# Estimates from a network trained on simulations (not calculations)

Calculations on Ba2PtTe (space group No. 225) with ML-r2SCAN yield a bulk modulus of 38.3 GPa.
Calculations on Cu2SF (space group No. 74) with ML-r2SCAN yield a bulk modulus of 75 GPa.
With ML-r2SCAN, we obtain for Sr2HfTcO6 (space group No. 225) a bulk modulus of 182 GPa.
Calculations on CsPdCl3 (space group Ibam) with ML-r2SCAN+rVV10 yield a bulk modulus of 15.1 GPa.
With ML-r2SCAN, we obtain for Ti2Co2BiSbAs (space group No. 160) a bulk modulus of 123 GPa.
Calculations on Gd2Ni2O7 (space group Fd-3m) with ML-r2SCAN yield a bulk modulus of 201 GPa.
With ML-r2SCAN, we obtain for YMgAuGa (space group No. 216) a bulk modulus of 79 GPa.
Calculations on Ni2RhZn3 (space group Cmmm) with ML-r2SCAN yield a bulk modulus of 178 GPa.